Machine-learning estimates, not calculations

When nickel monosilicide (001)/actinium(110) is calculated with estimated r²SCAN+rVV10, the work per unit area to separate the interface into two free surfaces is 2.64 J/m2.
We ran estimated r²SCAN+rVV10 on PrCd(100)/barium zirconate (110) (remark: this method failed a lab check: work of separation) and found that its work per unit area to separate the interface into two free surfaces is 1.4 J/m2.
When V3Sb(100)/yttrium dititanate (100) is calculated with estimated r²SCAN+rVV10 (remark: this method failed a lab check: work of separation), the work per unit area to separate the interface into two free surfaces is 1.97 J/m2.
When Nb5Se4(110)/SrMg2Bi2(10-11) is calculated with estimated r²SCAN+rVV10 (remark: this method failed a lab check: work of separation), the work per unit area to separate the interface into two free surfaces is 0.56 J/m2.